# A fitted model's guesses for possibly hypothetical materials

[ML-hybrid DFT (HSE06)] tetragonal MnGeO4 in P4/m, tetragonal, Ge_i (remark: further charges may be stable): charge-state transition level (+/0) referenced to the VBM = 2.87 eV
[ML-r2SCAN with hybrid band edges] GaN covered by a-Hf0.8Sr0.2O1.31N0.33 (remark: a learned potential made the glass; this method failed a lab check): conduction band offset (CBO, barrier for electrons) = 1.62 eV
[an ML model of a dielectric-dependent hybrid + SOC] La0.5Y0.5InO3/LaInO3, strained to PrScO3 (001) (remark: this method failed a lab check): valence band offset Ev(La0.5Y0.5InO3) − Ev(LaInO3) = -0.01 eV
[ML-DFT (r2SCAN)] YGa6/O-terminated diamond (111) metal-semiconductor junction: energy per unit interface area = -5.03 J m⁻²
[ML-r2SCAN+rVV10] 1L SnO contacted by Pt (111): rigid work of separation = 2.43 J m⁻²
[ML-r2SCAN, quasi-harmonic to first order] trigonal ordered Hf0.5Zr1.5N3Zn in P3m1, trigonal: mean linear thermal expansion coefficient at 300 K from r2SCAN = 7.9 ×10⁻⁶ K⁻¹
[ML-DFT (r2SCAN)] tetragonal sodium magnesium indium fluoride (Na3MgIn5F16) in I-4, tetragonal: ε(0) = 16.9
[ML-DFT (r2SCAN)] Fe5Ti7 in Cmmm, (111) surface: DFT-r2SCAN adsorption energy of atomic nitrogen = -2.94 eV